# Machine-learning estimates

[ML-r2SCAN with HSE06 band edges] LaZn on AlN(10-10) (remark: this method failed a lab check): electron injection barrier = 2.66 eV
[ML-r2SCAN with HSE06 band edges] interface between ZrPd3 and cadmium selenide (0001) (remark: this method failed a lab check): electron injection barrier = -0.26 eV
[ML-r2SCAN with HSE06 band edges] interface between diyttrium carbide and silicon (001), with segregated Ti (remark: this method failed a lab check): electron injection barrier = 0.18 eV
[ML-r2SCAN with HSE06 band edges] interface between Mg2La and 6H-SiC (0001) (remark: this method failed a lab check): electron injection barrier = 0.93 eV
[ML-r2SCAN with HSE06 band edges] interface between TaMoN and β-Ga2O3 (001) (remark: this method failed a lab check): electron injection barrier = 0.07 eV
[ML-r2SCAN with HSE06 band edges] interface between HfRh and diamond (110) (remark: this method failed a lab check): electron injection barrier = 4.36 eV
[ML-r2SCAN with HSE06 band edges] VNi2Ga on Ge(001) (remark: this method failed a lab check): electron injection barrier = 0.48 eV
[ML-r2SCAN with HSE06 band edges] Ti3Pt on Ge(001) (remark: this method failed a lab check): electron injection barrier = 0.44 eV
[ML-r2SCAN with HSE06 band edges] interface between MgAu and SiGe (110) (remark: this method failed a lab check): electron injection barrier = 0.80 eV
[ML-r2SCAN with HSE06 band edges] interface between Pt2Ge and c-BN (110) (remark: this method failed a lab check): electron injection barrier = 2.85 eV
[ML-r2SCAN with HSE06 band edges] interface between palladium antimonide and AlGaAs2 (001) (remark: this method failed a lab check): electron injection barrier = 1.03 eV
[ML-r2SCAN with HSE06 band edges] interface between Ta2Co and Ga2AsP (001) (remark: this method failed a lab check): electron injection barrier = 1.06 eV
[ML-r2SCAN with HSE06 band edges] interface between TiCu2Al and gallium nitride (0001) (remark: this method failed a lab check): electron injection barrier = 0.60 eV
[ML-r2SCAN with HSE06 band edges] interface between Ti3Rh5 and diamond (110) (remark: this method failed a lab check): electron injection barrier = 4.31 eV
[ML-r2SCAN with HSE06 band edges] interface between ZrPt3 and 3C-SiC (110) (remark: this method failed a lab check): electron injection barrier = 0.63 eV
[ML-r2SCAN with HSE06 band edges] CuAl2 on Ge(111) (remark: this method failed a lab check): electron injection barrier = 0.63 eV
[ML-r2SCAN with HSE06 band edges] Rh3Se8 on c-BN(001) (remark: this method failed a lab check): electron injection barrier = 3.65 eV
[ML-r2SCAN with HSE06 band edges] interface between vanadium disilicide and H-terminated diamond (001) (remark: this method failed a lab check): electron injection barrier = 4.91 eV
[ML-r2SCAN with HSE06 band edges] interface between indium bismuthide and zinc selenide (001) (remark: this method failed a lab check): electron injection barrier = 1.12 eV
[ML-r2SCAN with HSE06 band edges] interface between trivanadium silicide and diamond (110) (remark: this method failed a lab check): electron injection barrier = 4.25 eV
[ML-r2SCAN with HSE06 band edges] interface between ScSn2 and germanium (001) (remark: this method failed a lab check): electron injection barrier = 0.21 eV
[ML-r2SCAN with HSE06 band edges] interface between Nb3Ga2 and InAlAs2 (110) (remark: this method failed a lab check): electron injection barrier = 0.46 eV
[ML-r2SCAN with HSE06 band edges] Ni2In on GaSb(001) (remark: this method failed a lab check): electron injection barrier = 0.36 eV
[ML-r2SCAN with HSE06 band edges] interface between Pd3B and zinc oxide (0001) (remark: this method failed a lab check): electron injection barrier = 0.15 eV